Estimates, from a fitted model

For each compound: ML-estimated band gap [eV]; ML-estimated thermal conductivity [W/(cm K)]; ML-estimated highest Γ-point phonon frequency [cm⁻¹]; ML-estimated incompressibility [GPa]
GdN2O8P = 4.6 0.0202 1608 38.2
LuV0.95P0.05O4 = 3.7 0.071 919 146
Cs3O2Se2V (Pbca, #61) = 2.2 0.0066 806 18.2
Cu1.6Fe1.4O4 = 1.3 0.061 642 155
Ga2Sn0.8Ge0.2PbSe6 = 1.8 0.0062 296 31.0
BrSe4Sn3 = 1.1 0.0083 210 28.5
Bi2PS3 = 1.0 0.0068 487 32.1
KAs0.3Sb0.7Hf2S6 = 1.9 0.0092 404 29.2
Sm0.96Bi0.04ZnPO = 1.9 0.0305 462 103
Fe2GdO6Sc = 1.9 0.0445 678 179
Cu1.85Zn1.06Sn0.9588Ge0.0612S4.07 = 1.5 0.0390 357 71
NbO4Os = 0.8 0.072 793 262
Zn0.92Be0.08Cd5O6 = 2.6 0.0369 496 146
CdSe3Sr2 (P-3m1, #164) = 2.6 0.0125 187 46.1
CaTi0.7Ge0.3O3 (I4/mcm) = 3.4 0.0278 815 171
ZrSe1.8O0.2 = 1.1 0.0348 357 39.7
Rb0.8Tl1.2TeI6 = 1.5 0.00363 161 13.4
Ag2ZrCl1.3Br0.7Se2O6 = 3.1 0.0072 791 34.4
Br6CeCs2 = 3.0 0.0061 176 13.6
AgGeTe4Y = 0.58 0.0065 225 31.4
HoAgSe2 = 1.8 0.0091 188 56
RbZr0.25Mo1.75O6 = 3.2 0.0154 997 32.8
O0.1Se0.9 = 1.9 0.0095 528 14.7
RbCeS1.5Te0.5 = 2.4 0.0129 261 37.4
SrSiHgSe3.4S0.6 = 2.6 0.00486 487 39.6
Se0.8S0.2 (P3121, #152) = 1.9 0.0139 338 14.7
Ti0.94Zr0.06NiRu0.028O3 = 2.5 0.0408 735 192
I3NaRb2 = 5.4 0.0088 118 12.5
AgCdInSe3 = 1.5 0.0081 225 47.2
CdKLiS2 = 2.9 0.0210 352 36.3
Gd0.58Sc1.42S3 = 1.8 0.0175 375 82
CdBr1.9I0.1 = 4.4 0.0105 179 21.0